Approximate values from a learned model for real and hypothetical materials (not first-principles results):

1. K2Ba5Nb8O26 [C2/m]: ML-DFT-HSE06 predicted band gap 3.07 eV
2. amorphous W55In24Si21 oxide: ML-DFT-r2SCAN (remark: a learned potential made the glass) static dielectric constant ε_0 8.8
3. Pa3Ir3Sb4 [I-43d], V_Ir defect: ML-r2SCAN with HSE06 band edges (remark: further charges may be stable) (1+/0) donor level above the valence band 0.63 eV
4. FeCo4Ga5 [P4/mmm], (110) face: ML-DFT-PBEsol electron work function 4.90 eV